crystal, space group, case, theory, remark, formation energy for EF in the middle of the band gap [eV]
pentalithium aluminate, Pbca, "Er on the Li site, defect formation energy minimized over growth conditions", ML-r²SCAN with HSE06 band edges, further charges may be stable, 0.3